Estimated by a model fitted to DFT

Formula & System & Method & Binding energy (neutral defects, isolated defects minus complex) [eV] \\
\hline
GaN & hafnium–aluminum complex (HfGa–AlGa) & surrogate HSE06 & 0.02 \\